These calculated values have been blurred a little, so none is exact

With approximate HSE06, we obtain for a H_i interstitial next to an O interstitial in bixbyite In2O3 in Ia-3 an association energy for H_i(+1) + O_i(-2) → H_i–O_i(-1) of 1.14 eV.
Calculations on interstitially diffusing Au [+1] in tetragonal SrTiO3 with approximate HSE06 yield a long-range migration barrier (in all three dimensions) of 1.79 eV.
Calculations on the Zn_In-Zn_In pair in zinc-blende InP in F-43m with approximate HSE06 yield a complex binding energy with E_F at the conduction band's bottom of -0.52 eV.
With approximate HSE06, we obtain for Mn atom at an interstitial site carrying total charge +1 in SiGe, ordered as zinc blende (the real alloy is random) (unpaired electrons: 4) a migration barrier (in all three dimensions) of 0.25 eV.
With approximate HSE06, we obtain for a complex of Al substituting for Ga and Sc at a Ga site in wurtzite GaN a binding energy of the neutral pair of 0.37 eV.
Calculations on migration of interstitial potassium in HfZrO4 in Pc (ordered ferroelectric, charge +1) with approximate HSE06 yield a long-range migration barrier (along [0 0 1]) of 1.24 eV.
Calculations on Al on the Ti sublattice paired with Nb occupying one Ti site at nearest-neighbour distance in rutile TiO2 with approximate HSE06 (remark: sensitive to the host's soft mode) yield a ε(+2/+1) referenced to the valence band edge of 0.06 eV.
With approximate HSE06, we obtain for Ga vacancy in InGaZnO4 in P2/m (an ordered alloy) (remark: the host may rearrange around v_Ga(0); v_Ga can rearrange into a lower defect) a CBM-referenced depth of ε(0/-3) of 1.23 eV.